Estimated by a model fitted to DFT

ML-estimated r2SCAN+rVV10 gives Al(001)/Pd-terminated delafossite-type PdCoO2(0001) (remark: this method has passed no lab check, and failed one on pairs that react) a work of separation of 5.42 J/m².
ML-estimated r2SCAN+rVV10 gives a Ni3S2(01-12) [R32]/LaRh2(100) [Fd-3m] stack a work of separation of 2.97 J/m².
ML-estimated r2SCAN+rVV10 predicts that a MnPt(001) [P4/mmm]/Ti2InN(0001) [P63/mmc] stack has a work of separation of 4.19 J/m².
ML-estimated r2SCAN+rVV10 gives a BiOCl(001) [P4/nmm]/CaZrO3(001) [Pnma] stack a work of separation of 0.47 J/m².
ML-estimated r2SCAN+rVV10 gives a Co2MnSi(110) [Fm-3m]/FePt(101) [P4/mmm] stack a work of separation of 3.96 J/m².
ML-estimated r2SCAN+rVV10 predicts that an YSi2(103) [I41/amd]/VRh3(100) [Pm-3m] stack has a work of separation of 4.57 J/m².
ML-estimated r2SCAN+rVV10 gives a MoP(0001) [P-6m2]/Na2HgO2(001) [I4/mmm] stack (remark: this method failed a lab check: work of separation) a work of separation of 2.92 J/m².
ML-estimated r2SCAN+rVV10 gives a Mo3Ge(100) [Pm-3n]/HfO2(001) [P42/nmc] stack (remark: this method failed a lab check: work of separation) a work of separation of 1.94 J/m².
ML-estimated r2SCAN+rVV10 gives Pnma ZrPtGe(001) on P4/nmm BaHI(001) (remark: this method failed a lab check: work of separation) a work of separation of 0.51 J/m².
ML-estimated r2SCAN+rVV10 predicts that a Zr(10-10) [P63/mmc]/HfH2(101) [I4/mmm] stack has a work of separation of 2.88 J/m².
ML-estimated r2SCAN+rVV10 predicts that Pm-3n V3Ge(111) on Imma Ca3GeO(110) (remark: this method failed a lab check: work of separation) has a work of separation of 2.18 J/m².
ML-estimated r2SCAN+rVV10 predicts that a LaRu2(110) [Fd-3m]/Na3OCl(110) [Pm-3m] stack (remark: this method failed a lab check: work of separation) has a work of separation of 1.14 J/m².
ML-estimated r2SCAN+rVV10 predicts that a Hf2Si(001) [I4/mcm]/NbRh3(111) [Pm-3m] stack has a work of separation of 4.92 J/m².
ML-estimated r2SCAN+rVV10 predicts that C2/m CoGe(110) on P63/mmc MoS2(0001) (remark: this method failed a lab check: work of separation) has a work of separation of 0.82 J/m².
ML-estimated r2SCAN+rVV10 predicts that an YMg(111) [Pm-3m]/HfTe2(0001) [P-3m1] stack has a work of separation of 1.46 J/m².
ML-estimated r2SCAN+rVV10 predicts that P-3m1 Ti2O(0001) on Im-3m Ta(110) has a work of separation of 4.7 J/m².
ML-estimated r2SCAN+rVV10 predicts that a Cu3Au(100) [Pm-3m]/Pd3Te2(010) [Cmcm] stack has a work of separation of 2.54 J/m².
ML-estimated r2SCAN+rVV10 gives a SrAs(10-10) [P-62m]/Ba2BiSbO6(11-20) [R-3] stack a work of separation of 1.57 J/m².
ML-estimated r2SCAN+rVV10 gives an Y2BiO2(103) [I4/mmm]/LuNbO4(010) [C2/c] stack (remark: this method failed a lab check: work of separation) a work of separation of 1 J/m².
ML-estimated r2SCAN+rVV10 predicts that a Sr2Sn(001) [Pnma]/Sr2Si(001) [Pnma] stack has a work of separation of 1.35 J/m².
ML-estimated r2SCAN+rVV10 predicts that a Mo3Ga(100) [Pm-3n]/CdUO4(010) [Cmmm] stack (remark: this method failed a lab check: work of separation) has a work of separation of 2.12 J/m².
ML-estimated r2SCAN+rVV10 gives Fm-3m Pt(100) on Fm-3m ErSb(100) a work of separation of 3.28 J/m².
ML-estimated r2SCAN+rVV10 predicts that a MoTe2(001) [P21/m]/La2O2Te(101) [I4/mmm] stack (remark: this method failed a lab check: work of separation) has a work of separation of 0.46 J/m².
ML-estimated r2SCAN+rVV10 predicts that a Ru(0001) [P63/mmc]/CaSb2O6(10-11) [P-31m] stack (remark: this method failed a lab check: work of separation) has a work of separation of 1.74 J/m².